{"formula": "CaHfO3–KNbxSb1−xO3 (x = 0.5) heterointerface, coherently strained to (001)-oriented SrZr0.75Sn0.25O3", "xc": "an ML model of a dielectric-dependent hybrid+SOC", "remark": "this method failed a lab check", "band offset CBM(KNb0.5Sb0.5O3) − CBM(CaHfO3) [eV]": -2.41}
{"formula": "SrSnO3/BiScO3 on CaZr0.25Hf0.75O3(001)", "xc": "an ML model of a dielectric-dependent hybrid+SOC", "remark": "this method failed a lab check", "band offset CBM(BiScO3) − CBM(SrSnO3) [eV]": 0.60}
{"formula": "β-Al0.5In0.25Ga1.25O3–β-AlGaO3 heterointerface, coherently strained to (010)-oriented β-Al1.5Ga0.5O3", "xc": "an ML model of a dielectric-dependent hybrid+SOC", "remark": "this method failed a lab check", "band offset CBM(β-AlGaO3) − CBM(β-Al0.5In0.25Ga1.25O3) [eV]": 1.01}
{"formula": "β-(AlxIn1−x)2O3 (x = 0.75)–β-AlInxGa1−xO3 (x = 0.5) heterointerface, coherently strained to (001)-oriented β-AlIn0.25Ga0.75O3", "xc": "an ML model of a dielectric-dependent hybrid+SOC", "remark": "this method failed a lab check", "band offset CBM(β-AlIn0.5Ga0.5O3) − CBM(β-Al1.5In0.5O3) [eV]": -0.70}